Within ML-r2SCAN, trigonal Sm5Sn4Ge6Pt10 (space group P3m1) is found to have an isochoric specific heat capacity (298 K) of 0.17 J/g·K.

orthorhombic Tb2OF3 (space group Cmcm) was studied in ML-r²SCAN+U shifted to the HSE06 gap (remark: 4f levels left out), where its estimated optical absorption onset relative to Eg equals 0.39 eV.